Machine-learning estimates for known or invented materials (not first-principles results)

Formula & Symmetry & Functional & ε2^inter(1.5 eV) \\
\hline
La₂Ir₄ZnBi & #164 & ML-DFT-r2SCAN & 27 \\
AuPt₃Ga₂ & #194 & ML-DFT-r2SCAN & 21 \\
Mg2Pt3NiAl4 & P-4m2 & ML-DFT-r2SCAN & 25 \\
ScAu₄Ga₂ & #136 & ML-DFT-r2SCAN & 26 \\
RhInY & Pnma & ML-DFT-r2SCAN & 20 \\
CaP₅ & #11 & ML-DFT-r2SCAN & 3.3 \\
Ti₂CuAuSi₂ & #166 & ML-DFT-r2SCAN & 24 \\
MgAg₃Sn₂ & #63 & ML-DFT-r2SCAN & 32 \\